C migration by the vacancy mechanism in Ti4GeC3 (P21/m) (path: the easiest) was studied in ML-r2SCAN on a learned potential's paths, where its migration barrier equals 3.42 eV.